Estimated by a model fitted to DFT

## HfZrO4 [Pc], one C atom in place of a host O atom in the first coordination shell of the Cd-on-Hf substitution, an ordered alloy
estimated HSE06 results
remark: shallow levels aren't counted
ε(-2/-4) above the valence band maximum: 3.64 eV